ML-r2SCAN+rVV10 gives Sr5Y2O8(101) surface (I4/mmm) a surface formation energy of 0.96 J m-2. ML-r2SCAN meta-GGA gives the (100) surface of MnCu2Au3 (P213) a surface formation energy of 1.23 J m-2. ML-r2SCAN meta-GGA gives Hf2ZnP(011) surface (Cmcm) a surface formation energy of 1.67 J m-2. ML-r2SCAN+rVV10 gives BiTeS4(001) surface (P4/nmm) a surface formation energy of 0.19 J m-2. ML-r2SCAN meta-GGA gives V10Sb3C5O2(101) surface (P1) a surface formation energy of 1.19 J m-2. ML-r2SCAN meta-GGA gives La3Ni2As2N3(103) surface (I4/mmm) a surface formation energy of 1.03 J m-2. ML-r2SCAN meta-GGA gives Cs10AsPS8Cl4(110) surface (Imm2) a surface formation energy of 0.16 J m-2. ML-r2SCAN+rVV10 predicts that CsMo3Te3(11-20) surface (P63/m) has a surface formation energy of 0.32 J m-2. ML-r2SCAN meta-GGA gives TiSi(130) surface (Cmcm) a surface formation energy of 1.63 J m-2. ML-r2SCAN meta-GGA predicts that BSi(001) surface (C2/c) has a surface formation energy of 1.88 J m-2. ML-r2SCAN meta-GGA gives K3LiP2O6F2(11-20) surface (P-3m1) a surface formation energy of 0.34 J m-2. ML-r2SCAN meta-GGA gives the (10-1) surface of CuNiCoFeO4 (P21/m) a surface formation energy of 0.97 J m-2.